Estimated by a model fitted to DFT

Formula, Theory, Remark, Work of separation per unit area [J/m2]
hcp lutetium(0001)/cubic rubidium hexachlorotellurate (100) junction, ML-estimated r2SCAN+rVV10, this method failed a lab check: work of separation, 0.89
Pm-3m SrTiO3(100) on F-43m ScAuSn(110), ML-estimated r2SCAN+rVV10, -, 1.61
Pm-3m NbRh3(111) on I4/mcm TiSb2(112), ML-estimated r2SCAN+rVV10, -, 3.31
γ′-Cu3Al(100)/cubic yttrium dodecaboride (111) junction, ML-estimated r2SCAN+rVV10, -, 4.22
CsCl-type PrHg(111)/rock-salt neodymium antimonide (100) junction, ML-estimated r2SCAN+rVV10, -, 1.44
β-Mo2N(100)/tetragonal Ta3B2(100) junction, ML-estimated r2SCAN+rVV10, -, 4.41
cubic trivanadium silicide (111)/MoSi2-type TaNi2(110) junction, ML-estimated r2SCAN+rVV10, -, 4.29
P6/mmm CoSn(10-10) on P-3m1 Ta2C(0001), ML-estimated r2SCAN+rVV10, -, 4.53
P63/mmc Ti2AlC(0001) on F-43m CdTe(110), ML-estimated r2SCAN+rVV10, this method failed a lab check: work of separation, 2.26
hcp thallium(10-11)/antifluorite dirhodium phosphide (111) junction, ML-estimated r2SCAN+rVV10, -, 1.79
cubic strontium fluoride (111)/cubic germanium telluride (100) junction, ML-estimated r2SCAN+rVV10, -, 0.23
cubic BaNbO3(110)/CsCl-type HoHg(110) junction, ML-estimated r2SCAN+rVV10, -, 1.89